Surrogate-model predictions

Task: estimate the ML-HSE06 result for C on O's site next to interstitial K in HfO2 (Pca21).
Answer: pairing energy (positive if bound) for C$_{\mathrm{O}}^{-2}$ + K$_{\mathrm{i}}^{-1}$ ⇌ (C$_{\mathrm{O}}$-K$_{\mathrm{i}}$)$^{-3}$ 0.31 eV